Surrogate-model predictions

When a film of Pd4Se (110) on potassium selenide (110) is calculated with ML-r2SCAN+rVV10 (remark: this method failed a lab check: work of separation), the separation work is 1.3 J/m^2.
We ran ML-r2SCAN+rVV10 on a film of scandium monosulfide (100) on thulium oxysulfide (0001) (remark: this method failed a lab check: work of separation) and found that its separation work is 1.6 J/m^2.
When a film of Co2MnGa (111) on magnesium oxide (100) is calculated with ML-r2SCAN+rVV10 (remark: this method failed a lab check: work of separation), the separation work is 1.2 J/m^2.
When a film of divanadium carbide (010) on MgPd (111) is calculated with ML-r2SCAN+rVV10, the separation work is 3.2 J/m^2.
When a film of AuSn (10-11) on indium bismuthide (001) is calculated with ML-r2SCAN+rVV10, the separation work is 0.8 J/m^2.
When CuPd(110) on TaSi2(0001) (C40 structure) is calculated with ML-r2SCAN+rVV10 (remark: this method has passed no lab check, and failed one on pairs that react), the ideal work of separation (W_sep) is 4 J/m^2.
We ran ML-r2SCAN+rVV10 on Im-3m Mo(100) on I-42m Cu2CdSiTe4(001) (remark: this method failed a lab check: work of separation) and found that its separation work is 2.5 J/m^2.
We ran ML-r2SCAN+rVV10 on yttrium (0001) on a sodium tantalate (001) substrate (remark: this method failed a lab check: a work of adhesion's change between two substrates) and found that its ideal work of separation (W_sep) is 1.9 J/m^2.
When a film of lithium orthotantalate (001) on barium calcium tungstate (110) is calculated with ML-r2SCAN+rVV10, the separation work is 1.9 J/m^2.
When a film of cubic tantalum nitride (100) on tin selenide (010) (Cmcm) is calculated with ML-r2SCAN+rVV10 (remark: this method failed a lab check: work of separation), the separation work is 1.4 J/m^2.
When R-3m PtTe(0001) on P-6m2 ZrTe(11-20) is calculated with ML-r2SCAN+rVV10, the separation work is 1.2 J/m^2.
When a film of scandium diboride (0001) on SrTl (110) is calculated with ML-r2SCAN+rVV10, the separation work is 2.7 J/m^2.
We ran ML-r2SCAN+rVV10 on a film of Ta3B2 (100) on SrCaGe (101) (remark: this method failed a lab check: work of separation) and found that its separation work is 2.4 J/m^2.
When a film of technetium (10-11) on aluminum nitride (11-20) is calculated with ML-r2SCAN+rVV10 (remark: this method failed a lab check: work of separation), the separation work is 2.7 J/m^2.
We ran ML-r2SCAN+rVV10 on a film of niobium triselenide (001) on BaPd (010) and found that its separation work is 1.3 J/m^2.
When Cmcm LaRh(001) on P-3m1 ZrTe2(0001) is calculated with ML-r2SCAN+rVV10, the separation work is 1.3 J/m^2.